Machine-learning estimates for real and hypothetical materials (not simulated directly):

Compound & Theory & Remark & Interfacial work of separation [J/m²] \\
\hline
Ir(111)/WC-terminated W$_2$C(110) (ζ-Fe2N structure) stack & ML-r2SCAN+rVV10 & this method failed a lab check & 4.91 \\
Ta(110) on MoB2(01−12) (rhombohedral MoB2 structure) & ML-r2SCAN+rVV10 & this method failed a lab check & 4.78 \\
Ta(110)/Ta-terminated TaN(10$\bar{1}$1) (tungsten carbide structure) stack & ML-r2SCAN+rVV10 & this method failed a lab check & 4.53 \\
Tl(0001)/Zr-terminated SrZrO$_3$(010) (orthorhombic perovskite structure) stack & ML-r2SCAN+rVV10 & this method failed a lab check & 0.61 \\